Estimated by a model fitted to DFT

P6/mmm HfB2(0001) on Fd-3m Ge(100)
functional: ML-estimated r2SCAN+rVV10
remark: this method failed a lab check: work of separation
work of separation: 3.27 J/m²

Cmcm YGe3(001) on Im-3m Mo(110)
functional: ML-estimated r2SCAN+rVV10
work of separation: 3.43 J/m²

film of cubic CuAu3(110) on tetragonal AgAlTe2(101)
functional: ML-estimated r2SCAN+rVV10
remark: this method failed a lab check: work of separation
work of separation: 1.29 J/m²

film of cubic ScRh3(100) on cubic LaPd3(100)
functional: ML-estimated r2SCAN+rVV10
work of separation: 3.88 J/m²

film of cubic Ag(110) on monoclinic ZrMo2O8(001)
functional: ML-estimated r2SCAN+rVV10
remark: this method failed a lab check: work of separation
work of separation: 0.72 J/m²

film of hexagonal WC(10-10) on tetragonal ZnSnAs2(110)
functional: ML-estimated r2SCAN+rVV10
remark: this method failed a lab check: work of separation
work of separation: 1.64 J/m²

film of cubic RuS2(100) on tetragonal BaZrN2(001)
functional: ML-estimated r2SCAN+rVV10
work of separation: 1 J/m²

film of tetragonal SrMoO4(001) on cubic Cu3NbSe4(100)
functional: ML-estimated r2SCAN+rVV10
work of separation: 0.62 J/m²

P63/mmc LiO(0001) on P4/nmm BiOBr(001)
functional: ML-estimated r2SCAN+rVV10
work of separation: 0.41 J/m²

film of hexagonal Ti2AlC(0001) on cubic Co2MnSi(110)
functional: ML-estimated r2SCAN+rVV10
work of separation: 4.7 J/m²

I41/a CaWO4(112) on Fm-3m CdF2(111)
functional: ML-estimated r2SCAN+rVV10
work of separation: 1.12 J/m²

film of cubic KCl(100) on SiO2(001) [I-42d]
functional: ML-estimated r2SCAN+rVV10
work of separation: 0.68 J/m²